Formula, Symmetry, System, Theory, Remark, Result
GaSr2TeP, C2/m, -, ML-r2SCAN+rVV10, -, formation energy with spin-orbit coupling -1.2 eV/atom
Zr2Al3Si2, C2/m, -, ML-r2SCAN, -, elastic constant (C13) 73 GPa
ZnPtNiCa2, Imm2, -, ML-r2SCAN, -, Debye temperature 277 K
Dy7LaTe4S8, I4/mmm, -, ML-r2SCAN, -, electron mass (in the ab plane) 0.4 m_e
YKGeS4, P21, -, ML-r2SCAN, -, strongest infrared line's intensity 344 km/mol
Rh3FeCu2O7, P-1, -, ML-r2SCAN+U, -, magnetisation 0.00 T
Sr4Y4Ho9Ga3O28, P-1, -, ML-r2SCAN, -, mean sound speed 3.5 km/s
Sr5Rh, P4/mmm, -, ML-r2SCAN, -, hydrostatic bulk modulus 17 GPa
ScAlGeTe4, I-4, at 300 K, ML-r2SCAN+rVV10, -, lattice thermal diffusivity 0.9 mm²/s
LaGaO3(110) (Pnma)/TiNiSn(100) (F-43m) junction, -, -, ML-r2SCAN+rVV10, -, interface dipole -0.6 eV
Bi3In3Ti2Zr4, C2/c, -, ML-r2SCAN, -, highest plasma frequency 2.1 eV
Sr2Zn4CdSi3, P-4m2, -, ML-r2SCAN, -, lowest plasmon 13 eV
Sr3P2H2O5, Immm, "(101) surface, from the bulk band edges", ML-r2SCAN, -, electron affinity 1.1 eV
Ba4Al9B6Ir3Rh12, R-3m, -, ML-r2SCAN, -, states at Fermi level 0.31 per eV per atom
Nb2SrF12, P1, -, ML-r2SCAN, -, hydrostatic bulk modulus 17 GPa
magnesium chromate (MgCrO4), C2/m, "Mg self-interstitial, growth conditions giving the lowest defect formation energy", ML-r2SCAN with HSE06 band edges, further charges may be stable, formation energy with Fermi level at valence band top (charge +1) -0.4 eV
NbRhSrKO6, Fdd2, -, ML-r2SCAN, -, interband ε2 (0.75 eV) 0.43
Cd3CaS4, P-43m, "substitutional Fe impurity at the Ca site, growth conditions giving the lowest defect formation energy", ML-r2SCAN+rVV10 with HSE06 band edges, further charges may be stable, formation energy with Fermi level at valence band top (charge -1) 3.2 eV
BeZnSe2, Pna21, -, ML-r2SCAN, -, largest longitudinal d 1 pC/N
"Rb2Se3(110) (Cmc21)/CaCl2(100) (Pnnm) junction, fit 4", -, -, ML-r2SCAN+rVV10, -, interface dipole -1.7 eV
InZnBe7AsO12, C2/c, -, ML-r2SCAN, -, isochoric specific heat at 298 K 0.64 J/(g K)
Hg4Sc2Se3S6, R3, -, ML-r2SCAN+rVV10, -, volume 24 Å³/atom
Co2SrGe2, I4/mmm, -, ML-r2SCAN, -, absorption of a small sphere in water (700 to 1350 nm) 7.0 μm²/μm³
RuK2F8, C2/m, -, ML-r2SCAN shifted to the HSE06 gap, -, efficiency of an ideal solar cell 0.5 μm thick by direct absorption 1 %